| formula | symmetry | functional | result |
|---|---|---|---|
| intermetallic Rb<sub>2</sub>PtIn | R3m | ML-DFT-r2SCAN | states at Fermi level 0.7 per eV per atom |
| Cr<sub>6</sub>V<sub>3</sub>Co<sub>3</sub>C<sub>2</sub> (chromium vanadium cobalt carbide) | Imm2 | ML-DFT-r2SCAN | estimated band gap with spin-orbit coupling 0.0 eV |
| Ca<sub>3</sub>SeTe<sub>2</sub> | P-3m1 | ML-DFT-r2SCAN | widest phonon gap 3 cm-1 |
| Nb<sub>2</sub>NiS<sub>5</sub> (niobium nickel sulfide) | C2/m | ML-DFT-r2SCAN | interband ε2 (2 eV) 9 |